According to ML-r²SCAN+rVV10, trigonal Sc2C (0001)/trigonal CaMg2As2 (0001) (remark: this method failed a lab check) has a work of separation of 1.33 J/m².